Output of a DFT surrogate for known or invented materials:

With ML-r²SCAN with HSE06 band edges, we obtain for Nb on Th's site in NaThTaO5 [P4/nmm] (remark: further charges may be stable) a trap level Et − Ev (0/-1) of 4.72 eV.
Calculations on vanadium at the Li position in YLiO2 [P2_1/c] with ML-DD-RSH-CAM (remark: further charges may be stable) yield a trap level Et − Ev (0/-1) of 6.32 eV.
Calculations on a Ge-on-S antisite (Ge_{S}) in BeCu2GeS4 [I-4] with ML-r²SCAN with HSE06 band edges (remark: further charges may be stable) yield a trap level Et − Ev (0/-1) of 1.34 eV.
Calculations on a Mg-on-Ga antisite (Mg_{Ga}) in GaMg2AgTe4 [I-42m] with ML-r²SCAN+rVV10 with HSE06 band edges (remark: further charges may be stable) yield a trap level Et − Ev (0/-1) of 0.18 eV.
With ML-HSE06, we obtain for Zr at the Sm position (Zr_{Sm}) in PtSm2BaO5 [P4/mbm] (remark: further charges may be stable; 4f levels left out) a trap level Et − Ev (0/-1) of 3.08 eV.
With ML-r²SCAN with HSE06 band edges, we obtain for a C-on-Ag antisite (C_{Ag}) in C6H6AgNO3S [P2_1/c] (remark: further charges may be stable) a trap level Et − Ev (0/-1) of 2.88 eV.
Calculations on Mn substituting for Y in CaYCuTeSe2 [Cmcm, #63] with ML-r²SCAN+rVV10 with HSE06 band edges (remark: further charges may be stable) yield a trap level Et − Ev (0/-1) of 0.23 eV.
With ML-r²SCAN with HSE06 band edges, we obtain for Ta at the Y position (Ta_{Y}) in YScO3 (yttrium scandate) [Pnma] (remark: further charges may be stable) a trap level Et − Ev (0/-1) of 5.28 eV.
Calculations on Dy on Ru's site in SrRuO2I [Cmcm] with ML-r²SCAN with HSE06 band edges (remark: further charges may be stable; 4f levels left out) yield a trap level Et − Ev (0/-1) of 1.55 eV.
With ML-HSE06, we obtain for Dy on Cu's site in Cu2AlBS4 [I-4] (remark: further charges may be stable; 4f levels left out) a trap level Et − Ev (0/-1) of 2.68 eV.
With ML-r²SCAN+rVV10 with HSE06 band edges, we obtain for F at the Se position (F_{Se}) in Mg2P2Se6 [R-3] (remark: further charges may be stable) a trap level Et − Ev (0/-1) of 0.86 eV.
With ML-r²SCAN+rVV10 with HSE06 band edges, we obtain for a Pt vacancy (V_{Pt}) in ThPt2S4 [I4_1/a] (remark: further charges may be stable) a trap level Et − Ev (0/-1) of 0.40 eV.
With ML-r²SCAN with HSE06 band edges, we obtain for a Mg-on-Fe antisite (Mg_{Fe}) in inverse spinel magnesium ferrite [P4_122] (remark: further charges may be stable) a trap level Et − Ev (0/-1) of 0.84 eV.
With ML-DD-RSH-CAM, we obtain for Fe at the Ba position (Fe_{Ba}) in Ba3BO3As [P6_3/mmc] (remark: further charges may be stable) a trap level Et − Ev (0/-1) of 2.29 eV.
With ML-HSE06, we obtain for Mn at the Al position (Mn_{Al}) in Al2GaP3 [Cc] (remark: further charges may be stable) a trap level Et − Ev (0/-1) of 0.59 eV.
With ML-DD-RSH-CAM, we obtain for Ga on Ge's site in Ge5Si11 [P1] (remark: further charges may be stable) a trap level Et − Ev (0/-1) of 0.00 eV.
With ML-HSE06, we obtain for an In vacancy (V_{In}) in InNaSe2 [I4_1/amd] (remark: further charges may be stable) a trap level Et − Ev (0/-1) of 0.63 eV.
Calculations on Co at the In position (Co_{In}) in PrInO3 (praseodymium indate) [Pnma] with ML-r²SCAN with HSE06 band edges (remark: further charges may be stable; 4f levels left out) yield a trap level Et − Ev (0/-1) of 2.30 eV.
Calculations on an I vacancy (V_{I}) in Sr(IO3)2 (strontium iodate) [P-1] with ML-r²SCAN with HSE06 band edges (remark: further charges may be stable) yield a trap level Et − Ev (0/-1) of 2.45 eV.
Calculations on Li at the Cd position (Li_{Cd}) in ordered CdS0.5Se0.5 [P-4m2] with ML-HSE06 (remark: further charges may be stable) yield a trap level Et − Ev (0/-1) of 0.12 eV.
Calculations on Al on Zn's site in KRbZn8P3N3 [R3m] with ML-r²SCAN+rVV10 with HSE06 band edges (remark: further charges may be stable) yield a trap level Et − Ev (0/-1) of 1.26 eV.
With ML-r²SCAN+rVV10 with HSE06 band edges, we obtain for P at the Si position (P_{Si}) in Al2SiTe [I-42d] (remark: further charges may be stable) a trap level Et − Ev (0/-1) of 1.60 eV.
Calculations on Cr at the Sn position (Cr_{Sn}) in SnF4 (tin(IV) fluoride) [I4/mmm] with ML-DD-RSH-CAM (remark: further charges may be stable) yield a trap level Et − Ev (0/-1) of 4.63 eV.
Calculations on Ga at the Si position (Ga_{Si}) in ordered Ge0.5Si0.5 [F-43m] with ML-HSE06 (remark: further charges may be stable) yield a trap level Et − Ev (0/-1) of 0.04 eV.